Co (0001) on SrO (001) (rock salt type) | ML-r2SCAN+rVV10 with HSE06 band edges | Schottky barrier Φ_n: 2.28 eV
Ta (110) on Si3N4 (0001) (α-silicon nitride structure) | ML-r2SCAN+rVV10 with HSE06 band edges | Schottky barrier Φ_n: 3.62 eV
Pt (001) on ZnWO4 (010) (wolframite type) | ML-r2SCAN+rVV10 with HSE06 band edges | Schottky barrier Φ_n: 1.19 eV
Sn (100) on MgF2 (101) (rutile type) | ML-r2SCAN+rVV10 with HSE06 band edges | Schottky barrier Φ_n: 3.08 eV
Cu3Au (111) on NaTaO3 (010) (orthorhombic perovskite type) | ML-r2SCAN+rVV10 with HSE06 band edges | Schottky barrier Φ_n: 0.69 eV
Au(111) on Hf-ended SrHfO3(101) (orthorhombic perovskite structure) | ML-r2SCAN+rVV10 with HSE06 band edges | Schottky barrier Φ_n: 3.32 eV
Cu3Au (111) on Sr-terminated SrZrO3 (010) (orthorhombic perovskite type) | ML-r2SCAN+rVV10 with HSE06 band edges | Schottky barrier Φ_n: 2.26 eV
Sn(100) on LaScO3(100) (orthorhombic perovskite structure) | ML-r2SCAN+rVV10 with HSE06 band edges | Schottky barrier Φ_n: 2.18 eV
CuPd (110) on LaInO3 (100) (orthorhombic perovskite type) | ML-r2SCAN+rVV10 with HSE06 band edges | Schottky barrier Φ_n: 1.91 eV
Ba (110) on Sr-terminated SrHfO3 (101) (orthorhombic perovskite type) | ML-r2SCAN+rVV10 with HSE06 band edges | Schottky barrier Φ_n: 1.21 eV
Zr (0001) on NaF (001) (rock salt type) | ML-r2SCAN+rVV10 with HSE06 band edges | Schottky barrier Φ_n: 2.12 eV
Bi (0001) on YAlO3 (100) (orthorhombic perovskite type) | ML-r2SCAN+rVV10 with HSE06 band edges | Schottky barrier Φ_n: 3.62 eV